Compound; Space group; Method; Spacing of the two lowest CBs [eV]
HfTa8Pt8AuGa9; P31m; ML-r²SCAN; 0.14